Rough figures, taken from calculations and perturbed at random.

For the impurity segregation energy (interface minus bulk Si₀.₅Ge₀.₅) of O as an interstitial at the interface of Si0.5Ge0.5 on Si(110) (1.19×10¹⁴ per cm²) (remark: the alloy is an ordered stand-in), approximate HSE06 hybrid DFT yields about 0.01 eV.
For I4/mmm TiGa3(112) on Pnma NaMgF3(010) (remark: this method failed a lab check: work of separation), approximate r²SCAN+rVV10 gives the interfacial work of separation as about 1.0 J/m^2.
Estimated energy of the highest saddle point for an impurity jump for the N–vacancy pair moving on the S sublattice in bulk 2H-moly disulfide (+1 charge state) (remark: In r2SCAN, at the highest saddle, a mostly empty level lies below the host's valence edge, so the defect may not quite hold this charge there) (approximate r2SCAN meta-GGA): 3.7 eV.
Checked the approximate HSE06 + SOC conduction band offset of InAs₀.₃₁₂₅P₀.₆₈₇₅ with respect to InAs₀.₆₂₅P₀.₃₇₅ for the InP₀.₃₇₅As₀.₆₂₅–InP₀.₆₈₇₅As₀.₃₁₂₅ heterointerface, strained to InP₀.₈₁₂₅Sb₀.₁₈₇₅ (001) and got about 0.19 eV.
This section concerns interstitial S (Sᵢ) diffusion in orthorhombic yttrium(III) fluoride (+2 charge state), whose Em along [0 1 0] in approximate HSE06 hybrid DFT is about 0.78 eV.
Checked the approximate HSE06 hybrid DFT transition level ε(−2/−1) measured from the VBM for N on O's site next to Zn on Ga's site in InGaZnO4 (P2/m, an ordered alloy) and got 2.8 eV.
Note on the Ge-on-Al or Ge-on-Ga substitutional defect at the interface of AlAs on (001) GaAs (sheet concentration of 1.56×10¹⁴ atoms/cm²): partitioning energy (bulk AlAs minus bulk GaAs) with approximate HSE06 hybrid DFT is -0.05 eV.
With approximate r²SCAN+rVV10 with HSE06 band edges, the n-SBH for 1L-PbI₂ contacted by NiSi₂(111) (remark: this method failed a lab check: a barrier's change between two contacts, against spectra) is about 0.29 eV.
Evaluating the metastable transition level ε(−1/0) measured from the VBM for the complex formed by a Ta-for-Hf substitution and a Sn-for-Hf substitution in monoclinic hafnium(IV) oxide (P2₁/c, #14) with approximate r2SCAN meta-GGA gives 3.23 eV.
Going by approximate r²SCAN+rVV10 with HSE06 band edges, the conduction band offset of PtSeS with respect to GaSe for the PtSeS/GaSe vdW heterojunction should be about -1.40 eV.
For reference, the approximate r2SCAN meta-GGA energy change on moving the impurity from the main interface site to the In site in the first atomic layer of InP for the Al-on-Ga or Al-on-In substitutional defect at the interface of In₀.₅Ga₀.₅As on (001) InP (sheet concentration of 1.43×10¹⁴ atoms/cm²) is 0.12 eV.
